Output of a DFT surrogate for known or invented materials:

ML-PBEsol run on Sr₂Al₄GaB₄Ir₄ (Fm3̄m) finished: elastic shear modulus = 66 GPa